Surrogate-model predictions

We ran estimated r2SCAN on the vanadium–vacancy pair moving on the Si sublattice in 3C-SiC in F-43m (charge state +1) and found that its migration barrier is 5.83 eV. When Zr interstitial migration in zincblende BAs in F-43m (charge state +1) is calculated with ML-HSE06, the migration barrier is 3.05 eV. We ran ML-r2SCAN on Fe interstitial migration in θ-Al2O3 in C2/m (charge state +2) and found that its migration barrier is 0.57 eV. When Bi interstitial migration in α-quartz GeO2 in P3_121 (charge state +1) is calculated with estimated r2SCAN, the migration barrier is 0.86 eV. We ran ML-estimated r2SCAN on Nb interstitial migration in rocksalt MgO in Fm-3m (charge state +5) and found that its migration barrier is 3.59 eV. We ran ML-predicted r2SCAN on C interstitial migration in monoclinic ZrO2 in P2_1/c (charge state +2) and found that its migration barrier is 1.36 eV. When Sb interstitial migration in zincblende ZnTe in F-43m (charge state +1) is calculated with ML-estimated HSE06, the migration barrier is 0.72 eV.